Rough figures, taken from calculations and perturbed at random

| compound | space group | system | method | remark | result |
|---|---|---|---|---|---|
| C | Fd-3m | vanadium migration by the interstitial mechanism, diamond-cubic, charge +1 | approximate DFT-r2SCAN | - | energy barrier for three-dimensional migration 3.11 eV |
| monoclinic HfO2 | - | complex of a La atom occupying a Hf site and Mg replacing a Hf atom | approximate HSE06 | the host may rearrange around La_Hf–Mg_Hf(-1) | ε(-1/-3) measured down from the conduction band edge 3.74 eV |
| ZB GaAs | - | vacant Ga site next to a single Zn atom replacing Ga | approximate HSE06 | Zn_Ga–v_Ga(0) can rearrange into a lower defect; the host may rearrange around Zn_Ga–v_Ga(0); the host may rearrange around Zn_Ga–v_Ga(-1); Zn_Ga–v_Ga can rearrange into a lower defect | position of the 0/-1 level above the VBM 0.71 eV |
| h-BN | P63/mmc | C atom occupying a B site next to substitutional Si on the B sublattice | approximate HSE06 | - | neutral binding energy -0.02 eV |
| wurtzite AlN | - | Si occupying one Al site as a nearest neighbour of O occupying one N site | approximate HSE06 | - | binding energy for O_N(-1) + Si_Al(+1) → O_N–Si_Al(0) 1.36 eV |
| orthorhombic Si2N2O | - | Al on Si's site | approximate HSE06 | - | 0/-1 level, VBM-referenced 1.37 eV |
| rhombohedral LaAlO3 | R-3c | silicon in place of one aluminum atom next to a V_La vacancy | approximate HSE06 | the host may rearrange around Si_Al–v_La(+1) | complex binding energy for total charge +1 0.24 eV |
| hafnon, HfSiO4 | - | interstitially diffusing F in the +1 charge state | approximate r2SCAN | - | rate-limiting migration barrier (along [1 0 0]) 1.48 eV |
| bixbyite Y2O3 | - | empty Y lattice site in the first coordination shell of Si occupying one Y site | approximate HSE06 | the host may rearrange around Si_Y–v_Y(-4); Si_Y–v_Y(-4) may not be converged | ε(-2/-4) above the valence band maximum 5.55 eV |
| 3C-SiC | - | one B atom in place of a host C atom immediately neighbouring B on the C sublattice | approximate HSE06 | - | location of ε(+1/0) above the valence band edge 0.69 eV |
| zinc-blende ZnSe | F-43m | complex of a missing Se atom and a H_i interstitial | approximate HSE06 | at or just beyond a band edge in HSE06 | thermodynamic +3/+1 level above the valence band -0.17 eV |
| monoclinic ZrO2 | - | C on O's site next to Ca on Zr's site | approximate HSE06 | the host may rearrange around C_O–Ca_Zr(+2); the host may rearrange around C_O–Ca_Zr(+1) | +2/+1 level relative to the VBM 3.42 eV |